C8H7IO2Ru (P-1, triclinic) / ML-r²SCAN+rVV10 / me*: 5.3 m_0
Fr3SrMg2Br9 (P-1) / ML-r²SCAN+rVV10 / me*: 0.32 m_0